Properties predicted by machine learning for materials that may not exist (not simulated directly):

| compound | space group | theory | ideal solar cell efficiency for a 0.5 μm thick absorber with direct absorption only [%] |
|---|---|---|---|
| CsRbZrCd2GeCl12 | C2, No. 5 | ML-r2SCAN+U+rVV10 shifted to the HSE06 gap | 0.1 |
| K2S2 | P63/mmc, No. 194 | ML-r2SCAN+rVV10 shifted to the HSE06 gap | 3.1 |
| ordered Cs0.8Rb0.2I | Immm, No. 71 | ML-r2SCAN+rVV10 shifted to the HSE06 gap | 0.0 |
| Sb6H11Cl13N2Zn6 | C2, No. 5 | ML-r2SCAN+rVV10 shifted to the HSE06 gap | 0.4 |
| Li2SeO3 | P21/c, No. 14 | ML-r2SCAN shifted to the HSE06 gap | 0.0 |
| NaF2 | I4/mcm, No. 140 | ML-r2SCAN shifted to the HSE06 gap | 0.3 |
| ScRhBr6 | P-31c, No. 163 | ML-r2SCAN+U+rVV10 shifted to the HSE06 gap | 4.8 |
| Mg2In2Te2S3 | P-3m1, No. 164 | ML-r2SCAN+rVV10 shifted to the HSE06 gap | 11.9 |
| CaBiInO4 | Cmcm, No. 63 | ML-r2SCAN shifted to the HSE06 gap | 3.5 |
| KAgHfSe3 | Cmcm | ML-r2SCAN+rVV10 shifted to the HSE06 gap | 27.4 |
| GeP4S5 | C2221, No. 20 | ML-r2SCAN+rVV10 shifted to the HSE06 gap | 4.9 |
| C12H18CuN4O4 | P21, No. 4 | ML-r2SCAN+rVV10 shifted to the HSE06 gap | 0.2 |
| Rb2KAcCl6 | P21/c | ML-r2SCAN+rVV10 shifted to the HSE06 gap | 0.0 |
| Ba4Ca3Al2Cd2Ru2O17 | P21/m, No. 11 | ML-r2SCAN shifted to the HSE06 gap | 10.2 |
| Li8Nb4O11 | P1, No. 1 | ML-r2SCAN+U shifted to the HSE06 gap | 19.6 |
| GaBr2Cl | C2/m, No. 12 | ML-r2SCAN+U+rVV10 shifted to the HSE06 gap | 0.0 |
| K3Li2PtF9 | P-3m1 | ML-r2SCAN shifted to the HSE06 gap | 0.1 |
| Mg2CrTa6O18 | C2/m, No. 12 | ML-r2SCAN+U shifted to the HSE06 gap | 16.4 |
| CsSn2TiBr8 | P-1, No. 2 | ML-r2SCAN+U+rVV10 shifted to the HSE06 gap | 8.4 |
| Cd3AsCl3 | P-4m2, No. 115 | ML-r2SCAN shifted to the HSE06 gap+SOC | 22.3 |
| Ge18H6Br2N2Te2 | P21/c, No. 14 | ML-r2SCAN+rVV10 shifted to the HSE06 gap | 23.3 |
| LiTlTcCl6 | P-3, No. 147 | ML-r2SCAN+rVV10 shifted to the HSE06 gap | 7.7 |
| CsRb2InBr6 | R3, No. 146 | ML-r2SCAN+rVV10 shifted to the HSE06 gap | 0.1 |
| RbAuO2 | Cmcm | ML-r2SCAN shifted to the HSE06 gap | 0.1 |
| Cs3Ge2I3Cl4 | Imm2, No. 44 | ML-r2SCAN+rVV10 shifted to the HSE06 gap | 29.5 |
| K3NaPu2AgS8 | C2/m, No. 12 | ML-r2SCAN+rVV10 shifted to the HSE06 gap | 23.4 |
| RbKPtP2 | Cmcm, No. 63 | ML-r2SCAN+rVV10 shifted to the HSE06 gap | 24.4 |
| NaLiAg2Cl4 | I222, No. 23 | ML-r2SCAN+rVV10 shifted to the HSE06 gap | 0.0 |
| Sr2AlBiTe5 | Cmc21, No. 36 | ML-r2SCAN+rVV10 shifted to the HSE06 gap | 20.8 |
| Ni4O(SeO3)3 | P-1 | ML-r2SCAN shifted to the HSE06 gap | 0.1 |
| NaTbI4 | P2/m, No. 10 | ML-r2SCAN shifted to the HSE06 gap+SOC | 1.2 |
| C12H14Cl2F4N2Pb | P21/c, No. 14 | ML-r2SCAN+rVV10 shifted to the HSE06 gap | 0.0 |